| Compound | Space group | Method | Result |
|---|---|---|---|
| Cd₂BeO₃ | P4̄2₁m | ML-r2SCAN | conduction-band effective mass 0.243 mₑ |
| MnPt₅Ru | P4/mmm | ML-r2SCAN | intraband plasma frequency 4.92 eV |